Learned estimates of DFT results for known or invented materials (not simulated directly):

Q: What does ML-r2SCAN+rVV10 with HSE06 band edges give for the cubic ErAuSn (110)/orthorhombic CuSbS₂ (001) interface (remark: 4f levels left out)?
A: The VBO (film relative to the substrate) is 1.02 eV.

Task: estimate the ML-r2SCAN result for amorphous GeO₂-SiO₂-Li₂O (43.4 mol% SiO₂ and 5.8 mol% Li₂O, balance GeO₂) (remark: a learned potential made the glass).
Answer: static dielectric constant ε0 5.39

Task: estimate the ML-BEEF-vdW, on RPBE's structures result for the (10-1) surface of Pd4AgSe (P21/m).
Answer: E_ads(H) from BEEF-vdW -0.29 eV

Task: estimate the ML-r2SCAN with HSE06's shift result for amorphous Y₂O₃/Bi₂O₃-doped TiO₂ (17.2 mol% Y₂O₃ and 5.5 mol% Bi₂O₃) (remark: a learned potential made the glass; this method failed a lab check).
Answer: estimated Eg (Tauc) 4.02 eV

Task: estimate the ML-r2SCAN result for triclinic Sc₄Sn₃O₁₂ (scandium tin oxide) (No. 2) (remark: without LO-TO splitting).
Answer: maximum zone-center phonon frequency (no LO-TO splitting) 736 1/cm

Task: estimate the ML model of a learned potential result for amorphous Ge60Se40.
Answer: volumetric mass density 4.71 g/cm³

Task: estimate the ML-r2SCAN+rVV10 with HSE06 band edges result for P6/mmm La10Si8O3(10-10) on F-43m GaP(110) (remark: this method failed a lab check).
Answer: barrier height ΦBn 1.17 eV

Task: estimate the ML-r2SCAN+rVV10 result for Fm-3m SrCl2(111) on Pna21 BiInO3(100) (remark: this method failed a lab check).
Answer: interface separation energy 0.72 J/m²